Machine-learning estimates, not calculations

1. LaAlO3(110) [Pm-3m]/Ca2GeO4(010) [Pnma]: estimated r2SCAN+rVV10 ideal work of separation (W_sep) 1.64 J m-2
2. P-3m1 La2O3(0001) on Pnma GdAlO3(110): estimated r2SCAN+rVV10 ideal work of separation (W_sep) 1.47 J m-2
3. Pm-3m VTc(100) on P3221 SiO2(10-11): estimated r2SCAN+rVV10 (remark: this method failed a lab check: work of separation) ideal work of separation (W_sep) 2.99 J m-2
4. Zr(10-10) [P63/mmc]/MgWO4(010) [P2/c]: estimated r2SCAN+rVV10 (remark: this method failed a lab check: work of separation) ideal work of separation (W_sep) 2.1 J m-2
5. F-43m VFeSb(110) on I-42d CuGaSe2(110): estimated r2SCAN+rVV10 ideal work of separation (W_sep) 2.06 J m-2
6. Ag3AsS4(010) [Pmn21]/NaYS2(0001) [R-3m]: estimated r2SCAN+rVV10 ideal work of separation (W_sep) 0.44 J m-2
7. Pmn21 Cu2HgSiS4(010) on P63/mmc SrCuAs(0001): estimated r2SCAN+rVV10 ideal work of separation (W_sep) 0.96 J m-2
8. I4/m Hf5Te4(100) on P-3m1 MgI2(0001): estimated r2SCAN+rVV10 (remark: this method failed a lab check: work of separation) ideal work of separation (W_sep) 0.18 J m-2
9. Bi(0001) [R-3m]/MgF2(100) [P42/mnm]: estimated r2SCAN+rVV10 (remark: this method failed a lab check: work of separation) ideal work of separation (W_sep) 0.22 J m-2
10. Cu3Al(100) [Pmmn]/LaCu2(10-10) [P6/mmm]: estimated r2SCAN+rVV10 ideal work of separation (W_sep) 2.73 J m-2
11. P6/mmm NbAu2(11-20) on Fm-3m Yb(100): estimated r2SCAN+rVV10 ideal work of separation (W_sep) 2.94 J m-2
12. P63/mmc Mo2GaC(0001) on Pm-3m CoGa(111): estimated r2SCAN+rVV10 ideal work of separation (W_sep) 4.92 J m-2
13. Pm-3m LaB6(111) on C2/m MnPS3(001): estimated r2SCAN+rVV10 (remark: this method failed a lab check: work of separation) ideal work of separation (W_sep) 0.52 J m-2
14. TaS3(10-1) [P21/m]/RbNdS2(10-14) [R-3m]: estimated r2SCAN+rVV10 (remark: this method failed a lab check: work of separation) ideal work of separation (W_sep) 0.36 J m-2
15. Ti(10-10) [P63/mmc]/ZnPdF6(0001) [R-3]: estimated r2SCAN+rVV10 (remark: this method failed a lab check: work of separation) ideal work of separation (W_sep) 9.1 J m-2
16. Cu3Au(100) [Pm-3m]/YIr2(111) [Fd-3m]: estimated r2SCAN+rVV10 ideal work of separation (W_sep) 3.28 J m-2
17. Hf(0001) coating on ZrN(110): estimated r2SCAN+rVV10 (remark: this method has passed no lab check, and failed one on pairs that react) separation work 3.64 J m-2
18. MoP(10-11) [P-6m2]/ThTe(110) [Pm-3m]: estimated r2SCAN+rVV10 ideal work of separation (W_sep) 2.65 J m-2
19. P4mm PbTiO3(100) on I-42d CuInSe2(110): estimated r2SCAN+rVV10 ideal work of separation (W_sep) 0.71 J m-2
20. Fm-3m Rb2Se(111) on P42/ncm AuBr(001): estimated r2SCAN+rVV10 ideal work of separation (W_sep) 0.24 J m-2
21. Ca(111) coating on Si-terminated CoSi(111): estimated r2SCAN+rVV10 (remark: this method has passed no lab check, and failed one on pairs that react) separation work 2.61 J m-2
22. NiSi3P4(100) [I-42m]/SrO(100) [Fm-3m]: estimated r2SCAN+rVV10 ideal work of separation (W_sep) 0.44 J m-2
23. Fe(100) [Im-3m]/NbN(100) [Fm-3m]: estimated r2SCAN+rVV10 ideal work of separation (W_sep) 2.89 J m-2
24. PrCd(100) [Pm-3m]/FeAl3Si2(001) [Pbcn]: estimated r2SCAN+rVV10 ideal work of separation (W_sep) 2.81 J m-2
25. WC(10-10) [P-6m2]/ZrO2(110) [P21/c]: estimated r2SCAN+rVV10 (remark: this method failed a lab check: work of separation) ideal work of separation (W_sep) 1.3 J m-2
26. NbAs(001) [I41md]/BP(110) [F-43m]: estimated r2SCAN+rVV10 (remark: this method failed a lab check: work of separation) ideal work of separation (W_sep) 3.47 J m-2
27. Nb2GaC(0001) [P63/mmc]/Ru5Si3(110) [Pbam]: estimated r2SCAN+rVV10 ideal work of separation (W_sep) 5.34 J m-2
28. TlBiS2(01-12) [R-3m]/GaAs(100) [F-43m]: estimated r2SCAN+rVV10 ideal work of separation (W_sep) 0.84 J m-2
29. Fm-3m ErAs(100) on P63/mmc InGaO3(11-20): estimated r2SCAN+rVV10 (remark: this method failed a lab check: work of separation) ideal work of separation (W_sep) 1.98 J m-2
30. PrOCl(001) [P4/nmm]/Ba4As2O(001) [I4/mmm]: estimated r2SCAN+rVV10 ideal work of separation (W_sep) 0.24 J m-2
31. PdSi(011) [Pnma]/LuS(100) [Fm-3m]: estimated r2SCAN+rVV10 ideal work of separation (W_sep) 1.93 J m-2
32. Li3P(0001) [P63/mmc]/SiO2(001) [P41212]: estimated r2SCAN+rVV10 ideal work of separation (W_sep) 2.27 J m-2